# Machine-learning estimates for materials that may not exist (not simulated directly)

[ML-r²SCAN+rVV10] monoclinic Bi₇Sb₁₀Se₇ (space group Cm): shear modulus μ = 16.1 GPa